Approximate values from a learned model for possibly hypothetical materials.

[ML-r2SCAN meta-GGA] Pd5PtAg4 in P4/mmm: R_min at the reflectivity dip = 53 %